Machine-learning estimates, not calculations

rhombohedral Fe2O3(10-11) with a tetragonal TiAl(101) overlayer by surrogate r2SCAN+rVV10 (remark: this method failed a lab check: work of separation) => work of separation 3.45 J/m²